Machine-learning estimates, not calculations

crystal; theory; remark; work of separation [J/m²]
WC(10-10) on Os(0001); ML-predicted r2SCAN+rVV10; -; 5.41
ZnSnF6(11-20) on TiO2(100) (P42/mnm); ML-predicted r2SCAN+rVV10; -; 1.07
Cmcm YGe(001) on R-3m Cs2O(0001); ML-predicted r2SCAN+rVV10; this method failed a lab check: work of separation; 0.33
C2/m Nb2Se(001) on Fm-3m NbN(100); ML-predicted r2SCAN+rVV10; -; 1.36
BaBr2(001) on GaSe(0001) (P63/mmc); ML-predicted r2SCAN+rVV10; -; 0.24
Fd-3m Ge(100) on P31c Ge3N4(10-10); ML-predicted r2SCAN+rVV10; -; 2.3
Ti2O(10-10) on Ti8Se3(001); ML-predicted r2SCAN+rVV10; -; 3.53
NbAs(001) on Ir2Si(001); ML-predicted r2SCAN+rVV10; -; 4.12
Nb4AlC3(0001) on ZrIr3(100); ML-predicted r2SCAN+rVV10; -; 6.33
Mg2Sn(110) on ZnSe(110); ML-predicted r2SCAN+rVV10; -; 0.5
SmRh(110) on Cs2HgO2(001); ML-predicted r2SCAN+rVV10; this method failed a lab check: work of separation; 1.03
Pm-3m TmMg(100) on Pnma YCrO3(001); ML-predicted r2SCAN+rVV10; this method failed a lab check: work of separation; 3.2